These calculated values have been blurred a little, so none is exact

* alpha-Al2O3 [R-3c, #167], N_{O}-V_{O}: approximate HSE06 hybrid DFT (remark: at or just beyond a band edge in HSE06) transition level above valence band (-1/-3) 8.03 eV
* quartz (SiO2) [P3221, #154], Sn_{Si}-H_{i}: approximate HSE06 hybrid DFT binding energy (positive if they attract) (Sn_Si(0) + H_i(0) → Sn_Si–H_i(0)) 1.56 eV
* In2O3 [Ia-3], F migration by the vacancy mechanism, bixbyite, on O's site, paired with a vacancy of O, charge +3: approximate HSE06 hybrid DFT (remark: The guest and the vacancy have formal charges of one sign, so they may repel, and be kept together only by the definition) migration barrier (in all three dimensions) 0.92 eV
* A-type La2O3, Al_{La}-V_{O}: approximate HSE06 hybrid DFT transition level below conduction band (+1/0) 0.7 eV